Rough figures, taken from calculations and perturbed at random.

The approximate DFT-HSE06 number for the metastable (1-/0) level's depth below the conduction band minimum of C on O's site next to Cl on O's site in monoclinic ZrO2 (P21/c) (remark: a level of C_O–Cl_O may be missing) is 2.39 eV.
If approximate DFT-HSE06 is used for Sn on Zn's site next to a vacancy of O in wurtzite ZnO (P63mc) (remark: Sn_Zn–v_O(+4) may not be converged), the resulting metastable (3+/4+) level's depth below the conduction band minimum is 2.3 eV.
We consider C on O's site next to Ti on Hf's site in HfZrO4 (Pc, an ordered alloy) (remark: the host may rearrange around C_O–Ti_Hf(+6); C_O–Ti_Hf(+6) may not be converged), for which the approximate DFT-HSE06 metastable (5+/6+) level's depth below the conduction band minimum is about 2.93 eV.
Using approximate DFT-HSE06, we find that the metastable (1-/0) level's depth below the conduction band minimum for the Sn_Si-Cu_i associate in alpha-quartz silicon(IV) oxide (P3_221, No. 154) (remark: the host may rearrange around Sn_Si–Cu_i(-1)) is about 3.74 eV.
Next is the C_O-W_Hf associate in HfZrO4 (hafnium zirconate) (Pc, No. 7, ordered mixed crystal), where approximate DFT-HSE06 puts the metastable (2+/3+) level's depth below the conduction band minimum at 2.99 eV.
The approximate DFT-HSE06 functional places the metastable (2-/1-) level's depth below the conduction band minimum for Si on Y's site next to interstitial O in cubic Y2O3 (Ia-3) at 0.0 eV.
The entry for a vacancy of O next to a vacancy of O in alpha-Al2O3 (R-3c) records the approximate DFT-HSE06 metastable (3+/4+) level's depth below the conduction band minimum as about 5.4 eV.
For Be on Al's site next to C on N's site in wurtzite AlN (P63mc) (remark: Be_Al–C_N(+4) may not be converged), the metastable (3+/4+) level's depth below the conduction band minimum expected from approximate DFT-HSE06 is 4.3 eV.
Approximate DFT-HSE06 puts the metastable (4+/5+) level's depth below the conduction band minimum for the S_O-Li_i associate in baddeleyite-type hafnium(IV) oxide (remark: S_O–Li_i(+5) may not be converged; a level of S_O–Li_i may be missing) at about 3.4 eV.
Entry for the Ge_Si-Ge_Si associate in α-quartz silicon(IV) oxide: approximate DFT-HSE06 metastable (1-/0) level's depth below the conduction band minimum = 0.8 eV.
For the metastable (0/1+) level's depth below the conduction band minimum for the O_N-O_N associate in wurtzite aluminium nitride (P6_3mc, No. 186), the approximate DFT-HSE06 value is about 1.6 eV.
Q: What is the approximate DFT-HSE06 metastable (2-/1-) level's depth below the conduction band minimum for O on P's site next to O on P's site in zinc-blende GaP (F-43m)? A: about 0.8 eV.
For the metastable (1-/0) level's depth below the conduction band minimum for the Li_Zn-N_O associate in InGaZnO4 (indium gallium zinc oxide) (P2/m, No. 10, ordered mixed crystal), the approximate DFT-HSE06 value is 2.08 eV.
The metastable (1+/2+) level's depth below the conduction band minimum that approximate DFT-HSE06 assigns to the N_O-Y_La associate in hexagonal lanthanum sesquioxide (remark: the host may rearrange around N_O–Y_La(+2)) is about 3.04 eV.
The approximate DFT-HSE06 value of the metastable (3+/4+) level's depth below the conduction band minimum for the Cl_O-Ga_Zr associate in monoclinic zirconium(IV) oxide (P2_1/c, No. 14) (remark: the host may rearrange around Cl_O–Ga_Zr(+4)) is 3.88 eV.
